Estimates, from a fitted model

# ML-estimated band gap energy [electronvolts]; ML-estimated average volume per atom [Å³ per atom]; ML-estimated melting point [K]
Hf2 O6 Sn1 (space group C2/m, #12), 4.8, 11.9, 2500
Al2 C3 Ga3 N1 (space group P6_3/mmc, #194), 1.9, 11.7, 1600
Te0.85S0.15 (space group P3121), 0.61, 32, 660
Eu2 Ge2 Mn1 S6 Te1, 2.1, 25, 1200
La3Sb0.95V0.05O7, 4.0, 14.9, 2200
Ag3 Al2 Ta1 Te7, 1.1, 30, 1000
Bi0.42Dy0.58VO4, 2.7, 13.8, 1600
Sn1.22Ge0.78O4, 3.9, 10.9, 1800
Co0.35Ni0.65TiO3, 2.3, 10.2, 1800
LiNb0.32Ta0.68O3, 4.1, 10.6, 1700
KTmTe2, 2.4, 34, 1600
H6 Nd2 O12 S3, 6.6, 11.4, 840
AlH3NF0.66Cl2.34, 7.0, 15.1, 460
Li2C0.98N0.02O3, 7.0, 9.8, 960
Cl2 Mg1 O6, 7.8, 14.1, 510
Li2 Lu6 O19 Si3 Sm2, 6.4, 12.3, 2100
Zn0.1Mn0.9Ga2Se4, 2.5, 25, 1300
Hg3 P2 Se8, 1.9, 26, 800
Mg0.16O2Sn0.84, 4.0, 11.6, 1900
Cd1 Hg2 Te3, 0.24, 34, 990
Ba1 Sb1 Se3, 1.4, 30, 1100
Ba2YAlTe5, 1.5, 35, 1400
Cs2Ba0.9Sr0.1Se2, 3.5, 42, 1200
Bi2 Br8 Hg3 Se2, 2.6, 31, 640